Machine-learning estimates for materials that may not exist (not simulated directly).

formula, space group, functional, Poisson ratio
V3InN2, P63/mmc, ML-r²SCAN, 0.229
Ca3Mg2Ir4, "C2/m, #12", ML-r²SCAN, 0.322